non-crystalline germanium-silicon-sulfur (43 at.% Ge, 10 at.% Si and 47 at.% S); an ML model of a learned potential; mass density (ρ) 3.19 g cm⁻³
amorphous As71Mg29 oxide; an ML model of a learned potential; mass density (ρ) 3.50 g cm⁻³
non-crystalline Al-Mg-Si-O (cation ratio Al:Mg:Si = 47:37:16); an ML model of a learned potential; mass density (ρ) 2.78 g cm⁻³
non-crystalline arsenic-selenium-sulfur (10 at.% As, 19 at.% Se and 71 at.% S); an ML model of a learned potential; mass density (ρ) 2.61 g cm⁻³
non-crystalline Al-Si-Ca-O (cation ratio Al:Si:Ca = 45:32:23); an ML model of a learned potential; mass density (ρ) 2.79 g cm⁻³
non-crystalline Si34.2La1.9Al1.1O42.7N20.1; an ML model of a learned potential; mass density (ρ) 2.80 g cm⁻³
amorphous As87Mg13 oxide; an ML model of a learned potential; mass density (ρ) 3.48 g cm⁻³
non-crystalline germanium-silicon-antimony-tellurium-sulfur (27 at.% Ge, 14 at.% Si, 5 at.% Sb, 16 at.% Te and 38 at.% S); an ML model of a learned potential; mass density (ρ) 3.48 g cm⁻³